According to ML-r²SCAN, β-LiAlO2 has a clamped-ion permittivity ε_∞ computed with the r2SCAN functional of 2.7.
According to ML-r²SCAN, MgGa6Ag6Pt2 (C2/m, monoclinic) has a bulk elastic modulus of 100 GPa.
According to ML-r²SCAN, La10Sc3Tl2Ir15 (P-4m2, tetragonal) has a G-modulus of 38 GPa.
At the ML-r²SCAN level, YCu4Si2 (Cmmm, orthorhombic) shows a plasma energy of 6.2 eV.
According to ML-r²SCAN, Cs4Fe3O10 (I4/mmm, tetragonal) (T = 300 K) has a lattice thermal conductivity κ_pure of isotopically pure material of 1.3 W m-1 K-1.
At the ML-PBEsol + SOC level, MgPd2Sn (Fm-3m, cubic) shows an intrinsic resistivity at 300 K of 10 micro-ohm cm.
At the ML-r²SCAN level, a CsNaNd2W4O16(001) slab (P1, triclinic) shows a surface energy per unit area of 0.4 J/m2.
According to ML-r²SCAN, a Zr2Pt2AlSb(102) slab (I-42d, tetragonal) has a surface energy per unit area of 1.8 J/m2.
At the ML-r²SCAN level, Sr4Y3ScPd6Pt2 (R-3m, rhombohedral) shows a plasma energy of 3.6 eV.
According to ML-r²SCAN, Ag8Ga2Zn (C2/m, monoclinic) has a formation energy from the elements of 0.0 eV per atom.
According to ML-r²SCAN, Ge21B7Ir9Pt3 (I4/mmm, tetragonal) has an intrinsic resistivity at 300 K of 70 micro-ohm cm.
According to ML-HSE, CaLaSbP5 (I4/mmm, tetragonal) has an estimated band gap of 0.0 eV.
At the ML-r²SCAN+rVV10 level, TlSb(PO4)2 (P-3) shows a bulk elastic modulus of 40 GPa.
According to ML-r²SCAN+rVV10, a HfSiN(110) slab (P4/nmm, tetragonal) has an E_vac − E_F of 3.5 eV.
At the ML-HSE level, Ca_Cd in Cd3BeS4 (P-43m, cubic) (remark: further charges may be stable) shows a donor level (1+/0) above E_v of 0.0 eV.
According to ML-r²SCAN+U and HSE06, NdFeZr2O7 (Cmme, orthorhombic) has a static ε_r of 30.
At the ML-HSE06 + SOC level, the InAsP (P fraction 0.0625)/In0.875Ga0.125As0.6875Sb0.3125 heterojunction, (001) orientation, at the in-plane lattice constant of GaSb (remark: this method failed a lab check) shows a hole barrier from the first layer into the second layer of -0.3 eV.
According to ML-HSE, Cs5GeO2Te (R-3m) has an estimated band gap of 0.0 eV.
At the ML-r²SCAN+rVV10 with HSE06 band edges level, P4/mmm CuAu(001) on P42/mnm SnO2(110) (remark: this method failed a lab check) shows an n-SBH of -0.2 eV.
At the ML-r²SCAN+rVV10 with HSE06 band edges level, La2SiO5(100) with a FeNi3(110) overlayer (remark: this method failed a lab check) shows an n-SBH of 2.3 eV.
According to ML-r²SCAN+rVV10 with HSE06 band edges, BeS(110) with a Cu3Sn(001) overlayer (remark: this method failed a lab check) has an n-SBH of 1.7 eV.
At the ML-r²SCAN+U+rVV10 level, the (100) surface of Lu(IO3)3 (P21/c) shows an IP of 7.4 eV.
According to ML-r²SCAN+U, CoMoCl6 (R-3, rhombohedral) has an effective mass of electrons of 5 m0.
At the ML-r²SCAN+rVV10 level, amorphous Zn84Al16 oxide (remark: a learned potential made the glass) shows a mass density of 5.0 g/cm³.
According to ML-r²SCAN, V_In× in Ca3(InS3)P (P6_3/mmc, hexagonal) (indium chemical potential at its upper limit) has an E_form of 3.1 eV.
At the ML-HSE level, Co2AlB2 (Pmmm, orthorhombic) shows an estimated band gap of 0.0 eV.
According to ML-r²SCAN+rVV10, In4Ge3PbSeI10 (R3c, rhombohedral) has an estimated band gap of 1.4 eV.
At the ML-r²SCAN with HSE06 band edges level, Mo_Nb in LuNbO4 (C2/c, monoclinic) (remark: further charges may be stable) shows an acceptor level (0/1-) above E_v of 4.3 eV.
According to ML-r²SCAN+rVV10, the Ti5Al2C3(0001)/PtS(101) interface (remark: this method failed a lab check) has a work of separation of 4.1 J/m2.
At the ML-r²SCAN+rVV10 level, a Ba2TeS(10-10) slab (P6_3/mmc, hexagonal) shows an IP of 4.4 eV.
According to ML-r²SCAN, amorphous Si66Y25Al9 oxynitride with 83% N (remark: a learned potential made the glass) has a zero-frequency dielectric constant of 12.
According to ML-r²SCAN+D3, amorphous SiAsSeS (atomic ratio Si:As:Se:S = 14:51:32:3) (remark: a learned potential made the glass) has a formation energy per atom (ΔE_f) of -0.1 eV per atom.